# Learned estimates of DFT results for possibly hypothetical materials (not simulated directly)

When ScMgSi4 [F-43m] is calculated with ML-DFT-r2SCAN, the shear modulus is 32 GPa.
We ran ML-DFT-r2SCAN on monoclinic Co₃Ga₅LaTiY₂ [C2/c] and found that its shear modulus is 49 GPa.